| formula | space group | case | functional | remark | result |
|---|---|---|---|---|---|
| CrLi2Se4 | P-1, #2 | - | ML-r2SCAN meta-GGA | - | plasma frequency ωp 1.58 eV |
| Y10Se3 | R-3m, #166 | (01-15) slab | ML-r2SCAN+rVV10 | - | vacuum work function 3.14 eV |
| tristrontium tungstate | R-3, #148 | H at an interstitial site (H(i)) | ML-r2SCAN with HSE06 band edges | further charges may be stable | (1+/0) defect level above the top of the valence band 3.66 eV |
| Sc4Mg3Cu | Im-3m | - | ML-r2SCAN meta-GGA | - | plasma frequency ωp 3.47 eV |
| GaCaSiAs3 | Cc, #9 | (010) slab | ML-r2SCAN+rVV10 | - | surface energy σ 0.73 J/m² |
| Al0.75Ga0.25As/In0.4375Ga0.5625P heterojunction, strained to Ge0.875Sn0.125 (001) | - | - | ML-HSE06+SOC | this method failed a lab check | valence band offset (first layer relative to the second layer) -0.01 eV |
| palladium(001) on calcium stannate (001) | - | - | ML-r2SCAN+rVV10 | this method failed a lab check | ideal work of separation (W_sep) 1.64 J/m² |
| Sr3CaZn8 | R3m | - | ML-r2SCAN meta-GGA | - | predicted band gap Eg 0.00 eV |
| LaGaP2O8 | C2/m, #12 | - | ML-r2SCAN meta-GGA | - | static dielectric constant ε0 12.8 |
| ScCr3B8 | R-3m, #166 | - | ML-HSE06 hybrid DFT | - | predicted band gap Eg 0.00 eV |
| Pt3Zn on Si(111), with segregated Be | - | - | ML-r2SCAN with HSE06 band edges | this method failed a lab check | ΦBn 0.78 eV |
| gallium(III) phosphide | F-43m, #216 | Zn-for-Ga substitution (Zn(Ga)) | ML-r2SCAN with HSE06 band edges | further charges may be stable | (0/1-) defect level above the top of the valence band 0.05 eV |